# Properties predicted by machine learning for materials that may not exist

ML-r2SCAN+rVV10 predicts that 1L-HfS2 in contact with Au (100) has an unrelaxed work of separation W_sep of 0.63 J/m2. ML-r2SCAN+rVV10 gives 1L-ZrNCl in contact with IrTe2 an unrelaxed work of separation W_sep of 0.22 J/m2. ML-r2SCAN+rVV10 predicts that monolayer MoS2 on Sb(0001) has an unrelaxed work of separation W_sep of 0.26 J/m2. ML-r2SCAN+rVV10 gives monolayer α-In2Se3 (tetrahedral In down) on Fe(110) an unrelaxed work of separation W_sep of 3.77 J/m2.